Learned estimates of DFT results (not calculations).

With ML-r²SCAN with HSE06 band edges, we obtain for O_P in tetragonal BeZnSi2P4 (I-4, tetragonal) (optimal growth conditions for forming the defect) (remark: further charges may be stable) a formation energy with Fermi level in mid gap of 2.74 eV. With ML-DFT-r2SCAN, we obtain for monoclinic Fe2Cr4In3C3 (C2/c, monoclinic) an estimated band gap of 0.00 eV. With ML-DFT-r2SCAN, we obtain for rhombohedral Sc12Ti3N10O5 (R-3m, rhombohedral) a bulk modulus of 207 GPa. Calculations on NDyGe17 (R3m) with ML-DFT-r2SCAN yield a shear modulus of 54 GPa.